Surrogate-model predictions

tetragonal Bi2OS2(001)/hexagonal PbI2(0001) [4H polytype] by ML-r2SCAN+rVV10 => separation work 0.3 J m⁻²
tetragonal Pd4S(100)/W(110) (Im-3m) by ML-r2SCAN+rVV10 => separation work 5 J m⁻²
hexagonal TaB2(0001)/trigonal PtSe2(0001) by ML-r2SCAN+rVV10 => separation work 2.6 J m⁻²
rhombohedral RbTmS2(0001)/orthorhombic PbCl2(001) by ML-r2SCAN+rVV10 => separation work 0.3 J m⁻²
rhombohedral Ti5Al2C3(0001)/hexagonal Hf5Ge3(0001) by ML-r2SCAN+rVV10 => separation work 3.9 J m⁻²
Al(001)/BiOCl(001) by ML-r2SCAN+rVV10 (remark: this method failed a lab check: a work of adhesion's change between two substrates) => ideal work of separation (W_sep) 0.3 J m⁻²
cubic Ta(110)/hexagonal AuSn(0001) by ML-r2SCAN+rVV10 => separation work 3.5 J m⁻²
cubic Ag(111)/tetragonal Ga2Te5(121) by ML-r2SCAN+rVV10 (remark: this method failed a lab check: work of separation) => separation work 1 J m⁻²
monoclinic TiO(20-1)/cubic RbCl(100) by ML-r2SCAN+rVV10 (remark: this method failed a lab check: work of separation) => separation work 0.5 J m⁻²
cubic SmRh(110)/tetragonal ZrSiO4(110) by ML-r2SCAN+rVV10 (remark: this method failed a lab check: work of separation) => separation work 1.7 J m⁻²
orthorhombic K2PtS2(011)/tetragonal BaTe3(001) by ML-r2SCAN+rVV10 => separation work 0.3 J m⁻²
orthorhombic YSi(010)/rhombohedral KYS2(10-11) by ML-r2SCAN+rVV10 (remark: this method failed a lab check: work of separation) => separation work 0.6 J m⁻²